Machine-learning estimates, not calculations

alpha-Al2O3 (R-3c), Mg substituting for Al beside an In atom occupying an Al site by estimated HSE06 => stabilization energy of the pair in In_Al(+1) + Mg_Al(+1) → In_Al–Mg_Al(+2) 0.02 eV
polar orthorhombic HfO2 (Pca21), O_Hf-Mn_i complex by ML-predicted HSE06 (remark: shallow levels aren't counted) => ε(+3/+2) above the valence band maximum 2.02 eV
wurtzite GaN (P63mc), defect pair of interstitial vanadium and a native Ga interstitial by surrogate hybrid DFT (HSE06) => pair binding energy for (Ga_i–vanadium_i)^{×} formed from Ga_i^{•} + vanadium_i^{×} + e⁻ (positive if bound) 1.84 eV
4H-SiC (P63mc), Nb on C's site next to P on C's site by surrogate HSE06 (remark: shallow levels aren't counted) => thermodynamic charge transition level (+1/0) from the valence band 2.62 eV